# Machine-learning estimates (not simulated directly)

ML-r2SCAN gives Ir2MnAl (space group Fm-3m, #225) a shear modulus of 112 GPa. ML-r2SCAN predicts that BeNiPd3O8 (space group R-3m, #166) has a shear modulus of 63 GPa. ML-PBEsol predicts that yttrium disilicide (space group Fddd, #70) has a shear modulus of 38 GPa. ML-r2SCAN predicts that Sm3Sc3Ga3Ge3Rh4 (space group Cmcm, #63) has a shear modulus of 51 GPa. ML-r2SCAN predicts that LiCu4O8 (space group C2/m, #12) has a shear modulus of 33 GPa. ML-r2SCAN gives Ag3Co4Ga5 (space group P4/mmm) a shear modulus of 46 GPa. ML-PBEsol gives ScTiNb2W2 (space group R3m, #160) a shear modulus of 45 GPa. ML-r2SCAN gives NiRuZnSi (space group F-43m, #216) a shear modulus of 59 GPa. ML-r2SCAN gives Sr15Zn8ScIr8O48 (space group P1, #1) a shear modulus of 52 GPa. ML-r2SCAN gives Ho2Ta (space group Immm, #71) a shear modulus of 35 GPa. ML-r2SCAN+rVV10 gives NaMn(SeTiN)3·3H2O (space group P-3, #147) a shear modulus of 20 GPa. ML-r2SCAN gives CaAuZnGa2 (space group I-4m2) a shear modulus of 27 GPa. ML-r2SCAN predicts that SrMgBi (space group I4/mmm, #139) has a shear modulus of 24 GPa. ML-r2SCAN+U+rVV10 gives CuFeO3 (space group R-3) a shear modulus of 90 GPa. ML-r2SCAN gives BeInYSiN4 (space group Pc, #7) a shear modulus of 76 GPa. ML-r2SCAN predicts that Lu2Ti2I (space group P63/mmc, #194) has a shear modulus of 34 GPa.